# Machine-learning estimates for materials that may not exist (not calculations)

When Rb2Ge4O7 (No. 164) is calculated with ML-r2SCAN, the effective mass of holes is 3.11 m_e.
When PdAg3Cu4ZnF15 (No. 157) is calculated with ML-r2SCAN+U+rVV10, the effective mass of holes is 10.6 m_e.
We ran ML-r2SCAN on IrInSr3O6 (No. 167) and found that its effective mass of holes is 3.6 m_e.
When ZrLiRbO3 (No. 63) is calculated with ML-r2SCAN, the effective mass of holes is 2.50 m_e.
We ran ML-r2SCAN+rVV10 on LaCsSe2S8 (No. 123) and found that its effective mass of holes is 1.30 m_e.
We ran ML-r2SCAN+rVV10 on CuAsS2 (No. 62) and found that its effective mass of holes is 1.06 m_e.
When B2S3 (boron sulfide) (No. 169) is calculated with ML-r2SCAN+rVV10, the effective mass of holes is 1.20 m_e.
When Sr2HCl2F (No. 115) is calculated with ML-r2SCAN, the effective mass of holes is 4.1 m_e.
We ran ML-r2SCAN on Ba2MgHfS5 (Cmc21) and found that its effective mass of holes is 1.46 m_e.
When OsCsFrBr2F4 (No. 4) is calculated with ML-r2SCAN+rVV10, the effective mass of holes is 13.7 m_e.
When Y2Te3 (yttrium(III) telluride) (No. 9) is calculated with ML-r2SCAN+rVV10, the effective mass of holes is 0.48 m_e.
When Hg3Cd5As4Br4 (P63/mmc) is calculated with ML-r2SCAN+rVV10, the effective mass of holes is 0.80 m_e.